Predictions of a model fitted to DFT for possibly hypothetical materials

Compound; Symmetry; System; Method; Remark; Result
Nb4O5 (100) (P42/nmc) grown on BaSnO3 (100) (Pm-3m), fit 2; -; -; ML-r²SCAN+rVV10; this method failed a lab check; work of separation 3.3 J m-2
TaAs9Se4S7; R3m, #160; -; ML-hybrid DFT (HSE06); -; predicted E_gap 1.0 eV
amorphous Si53Hf25Fe22 oxide; -; -; ML-r²SCAN+rVV10; a learned potential made the glass; modulus of elasticity 77 GPa
As2Se3 (010) (P21/c) grown on Ag (110) (Fm-3m); -; -; ML-r²SCAN+rVV10; this method failed a lab check; work of separation 0.9 J m-2
AgAsS3; Pnma; -; ML-r²SCAN+rVV10; -; electron effective mass m* 1.0 m_0
Hf2TiN4(010) slab; Pbam, #55; -; ML-DFT (r2SCAN); -; VBM depth below vacuum 5.3 eV
ErGa3S4; Pm-3n, #223; -; ML-DFT (r2SCAN); -; bulk resistivity at room temperature 62 uOhm cm
KAlP2Se2S5; R3m, #160; -; ML-r²SCAN+rVV10; -; electron effective mass m* 0.7 m_0
Sc5Hf2N7; Cmmm, #65; -; ML-DFT (r2SCAN); -; formation energy from the elements -2.2 eV atom⁻¹
Co2Si (dicobalt silicide); P-3m1, #164; Co and Si on each other's sites, charge: 0; ML-DFT (r2SCAN); -; defect formation energy E_form of a closely spaced antisite pair 1.5 eV
FeTi6TaO16; Pmmm; -; ML-r²SCAN+U; without LO-TO splitting; maximum zone-center phonon frequency (no LO-TO splitting) 838 cm⁻¹
Ti3Nb2SiC4(0001) slab; P63/mmc, #194; -; ML-DFT (r2SCAN); -; E_surf 2.4 J m-2
Zr2Co2Ir2MgAl; P-4m2, #115; -; ML-DFT (r2SCAN); -; plasma frequency 3.6 eV
P63/mmc LiO(11-20) on Pnma GdScO3(100); -; -; ML-r²SCAN+rVV10; this method failed a lab check; work of separation 1.8 J m-2
Zr10Sc3Al6Zn8Cu9; P1, #1; -; ML-DFT (r2SCAN); -; formation energy from the elements -0.4 eV atom⁻¹
Nb2B4C(112) slab; Immm, #71; -; an ML model of the study of adsorption in HSE06+D4 (starting from r²SCAN's structures); -; energy of adsorption of oxygen from D4-corrected HSE06 -1.1 eV
AcSbO4; Pnc2, #30; -; ML-DFT (r2SCAN); -; shear modulus 52 GPa
glassy In24Se76; -; -; ML-r²SCAN+rVV10; a learned potential made the glass; modulus of elasticity 23 GPa
Ag2HgSiO2S2; C2; (110) surface; ML-r²SCAN+rVV10; -; E_surf 0.5 J m-2
In4Sn3O12 (001) (P-1) grown on NdScO3 (100) (Pnma); -; -; ML-r²SCAN+rVV10; this method failed a lab check; work of separation 2.1 J m-2
Ra3Hf2O5S2; P2/m, #10; T = 300 K; ML-DFT (r2SCAN); -; isotopically pure lattice thermal conductivity 4 W/m·K
AlP0.5625Sb0.4375/ZnSe on GaSb(001); -; -; ML-HSE06 with spin–orbit coupling; this method failed a lab check; valence band offset of AlP0.5625Sb0.4375 with respect to ZnSe 0.6 eV
a-ZrO2/crystalline Ir3W interface, with 2 O/nm² at the interface; -; -; ML-DFT (r2SCAN); "a learned potential made the glass; this method failed a lab check"; effective work function 4.8 eV
ZnInGeAs3; C2221, #20; -; ML-r²SCAN+rVV10; -; formation energy from the elements -0.2 eV atom⁻¹
β-Ga2O3 (100) covered by CoSi; -; -; ML-r²SCAN with HSE06 band edges; this method failed a lab check; barrier height ΦBn 0.3 eV
YAl3P4(100) slab; P-43m, #215; from the bulk band edges; ML-hybrid DFT (HSE06); -; VBM depth below vacuum 5.6 eV
Ge (110) covered by NbIr; -; -; ML-DFT (r2SCAN); -; γ_int 0.8 J m-2
Ni2HgCd; F-43m; -; ML-DFT (r2SCAN); -; predicted E_gap 0.0 eV
BeGaAlSe4; I-4, #82; Mg(Ga) center; ML-r²SCAN with HSE06 band edges; further charges may be stable; (0/−1) CTL above the VBM 0.5 eV
Ca2La; Cmcm; -; ML-DFT (r2SCAN); -; predicted E_gap 0.0 eV
CaCo2O4; P4122, #91; -; ML-DFT (r2SCAN); -; high-frequency dielectric constant ε∞ (r2SCAN) 6.5
Ti3Ir8Ga; P4/mmm, #123; -; ML-DFT (r2SCAN); -; predicted E_gap 0.0 eV